{"formula": "MgSe2O6F2", "sg": "P-3", "xc": "ML-r2SCAN and r2SCAN+rVV10", "reflectance below the gap": 0.0481}
{"formula": "Al2CO5", "sg": "Pbam", "xc": "ML-HSE", "reflectance below the gap": 0.0642}